To the reader: each result here is what a machine-learned model estimates the named functional would give, not a calculation or measurement. Some random noise has been added.

Going by surrogate r2SCAN, the interfacial work of separation (both surfaces relaxed, impurity retained by the one that binds it more strongly) for Ti-terminated PbTiO3(100) (tetragonal perovskite structure) coated with Mo(110), with hydrogen at a dose of 1.2e15 cm^-2 at the boundary (remark: not checked against measurements) should be about 0.4 J/m^2.
Going by surrogate r2SCAN+rVV10, the relaxed separation work for an interface holding an amount of nitrogen equivalent to 1/3 ML between Co(0001) and Ga2O3(100) (β-gallia structure) (remark: this method failed a lab check: a work of adhesion's change between two substrates) should be 0.6 J/m^2.
The surrogate r2SCAN+rVV10 data give the work of adhesion (energy per area to part the interface into relaxed surfaces, leaving the impurity where the energy is lower) for the Rh(111)/Ti-terminated Ti3SiC2(0001) (312 MAX structure) interface with an amount of nitrogen equivalent to 1/4 ML (remark: this method has passed no lab check, and failed one on pairs that react) as 4.6 J/m^2.
For reference, the surrogate r2SCAN work of separation (relaxed separated slabs minus the joined interface, per unit area, with the impurity on its preferred side) for Cu3Au(111) on ZrO2(101) (tetragonal zirconia structure) with chlorine impurities at 4.4e14 cm⁻² where the two meet (remark: not checked against measurements) is 0.0 J/m^2.
[surrogate r2SCAN] The work of separation (relaxed separated slabs minus the joined interface, per unit area, with the impurity on its preferred side) for Pb(001) on Y2SiO5(001) (X2 oxyorthosilicate structure) with sulfur impurities at 7.6e14 cm⁻² trapped beneath the film (remark: not checked against measurements) is 0.70 J/m^2.
Result for the CuZn(110)/MgO(110) (rock salt structure) interface with nitrogen at a coverage of 0.58 ML (remark: not checked against measurements), surrogate r2SCAN level, film-substrate work of separation (including relaxation, with the impurity remaining on the surface where it is more stable): 0.95 J/m^2.
Q: What is the surrogate r2SCAN relaxed work of separation for B-terminated ScB2(0001) (aluminium diboride structure) covered first with fluorine at an areal density of 5.4 nm^-2 and then with Sn(100) (remark: not checked against measurements)? A: 0.9 J/m^2.
Next is a film of Sb(0001) on HfO2(-111) (baddeleyite structure) with 1.4e15 aluminum atoms per square centimetre at the interface (remark: not checked against measurements), where surrogate r2SCAN puts the work of adhesion (energy per area to part the interface into relaxed surfaces, leaving the impurity where the energy is lower) at about 0.6 J/m^2.
We report the surrogate r2SCAN relaxed work of adhesion for the Rh(111)/WO3(010) (monoclinic tungsten trioxide structure) interface after the addition of magnesium at 8.1 atoms per nm² (remark: not checked against measurements) as 1.9 J/m^2.
Note on an overlayer of W(110) on WSi2(101) (molybdenum disilicide structure) with oxygen at 9.3 atoms per nm² at the buried interface (remark: not checked against measurements): relaxed separation work (lower of the values for leaving the impurity on the film or on the substrate) with surrogate r2SCAN is 1.30 J/m^2.
Note on the Al3Sc(111)-on-B-terminated HfB2(0001) (aluminium diboride structure) interface carrying oxygen at 4.5 atoms per nm² (remark: not checked against measurements): relaxed film-substrate work of separation with surrogate r2SCAN is 1.73 J/m^2.
We report the surrogate r2SCAN+rVV10 interfacial work of separation for the Ag(001)/W2C(111) (ζ-Fe2N structure) boundary decorated with 1.4e15 carbon atoms per square centimetre (remark: this method has passed no lab check, and failed one on pairs that react) as about 1.5 J/m^2.
Next is Al(111) in contact with HfO2(101) (tetragonal zirconia structure) across an interface containing phosphorus at 4.5 atoms per nm² (remark: this method failed a lab check: a work of adhesion's change between two substrates), where surrogate r2SCAN+rVV10 puts the work of separation (relaxed, with the impurity staying on whichever surface gives the lower energy) at 1.0 J/m^2.
The interfacial work of separation (both surfaces relaxed, impurity retained by the one that binds it more strongly) obtained with surrogate r2SCAN+rVV10 for Ir(111) bonded to In2O3(0001) (corundum structure) with 5.1e14 atoms/cm² of nitrogen in between (remark: this method failed a lab check: a work of adhesion's change between two substrates) is 0.8 J/m^2.
Estimated work of separation (relaxed separated slabs minus the joined interface, per unit area, with the impurity on its preferred side) for the In(101)/N-terminated TaN(0001) (tungsten carbide structure) stack with an amount of hydrogen equivalent to 1 ML between the layers (remark: this method has passed no lab check, and failed one on pairs that react) (surrogate r2SCAN+rVV10): about 0.5 J/m^2.
The separation energy per unit area (after relaxation, impurity kept on the side that minimizes the energy) for the RuAl(110)/ScB2(10-11) (aluminium diboride structure) interface with oxygen impurities at 1.2e15 cm⁻² (remark: this method has passed no lab check, and failed one on pairs that react), according to surrogate r2SCAN+rVV10, is 0.9 J/m^2.
